These calculated values have been blurred a little, so none is exact

Within approximate HSE06, a vacancy left by a missing Hf atom directly beside the F_O substitutional defect in HfO2 [Pca21] (remark: F_O–v_Hf(+1) can rearrange into a lower defect; the host may rearrange around F_O–v_Hf(+1); F_O–v_Hf can rearrange into a lower defect; v_Hf(0) can rearrange into a lower defect; the host may rearrange around v_Hf(0); v_Hf can rearrange into a lower defect) is found to have a binding energy (positive if they attract) (F_O(+1) + v_Hf(0) → F_O–v_Hf(+1)) of 0.52 eV.
Within approximate HSE06, a complex of substitutional fluorine on the oxygen sublattice and silicon replacing an yttrium atom in cubic Y2O3 is found to have a neutral-state association energy of 2.25 eV.
Within approximate HSE06, Zn on Ga's site next to a vacancy of In in InGaZnO4 [P2/m] (an ordered alloy) (remark: Zn_Ga–v_In(-4) can rearrange into a lower defect; Zn_Ga–v_In(-4) may not be converged; Zn_Ga–v_In can rearrange into a lower defect) is found to have a fixed-charge binding energy (q = -4) of -0.63 eV.
N occupying one O site immediately neighbouring one C atom in place of a host Si atom in α-quartz SiO2 [P3221] was studied in approximate HSE06 (remark: C_Si–N_O(+2) has rearranged away from the named sites), where its binding energy (positive if they attract) (C_Si(+1) + N_O(+1) → C_Si–N_O(+2)) equals 1.75 eV.
Within approximate HSE06, a complex of an empty O lattice site and one Ca atom in place of a host Zr atom at nearest-neighbour separation in monoclinic ZrO2 [P21/c] (remark: the host may rearrange around Ca_Zr–v_O(+2); a lower state of Ca_Zr–v_O(+2) may be missing; the host may rearrange around Ca_Zr(0)) is found to have a complex binding energy with E_F at the host's own trapped hole's level of 0.76 eV.
Within approximate DFT-HSE06, a vanadium substitutional on Si next to an Al substitutional on Si in 4H-SiC [P6₃mc] is found to have an Eb (neutral pair from neutral constituents, positive = bound) of 1.2 eV.
Substitutional In on the Ge site paired with the Sb-on-Ge substitution at nearest-neighbour distance in diamond-cubic Ge [Fd-3m] was studied in approximate HSE06, where its binding energy of the complex formed via In_Ge(-1) + Sb_Ge(+1) → In_Ge–Sb_Ge(0) equals 0.6 eV.
C on Si's site next to Zn on Si's site in diamond cubic Si was studied in approximate HSE06, where its fixed-charge binding energy (q = -2) equals 0.58 eV.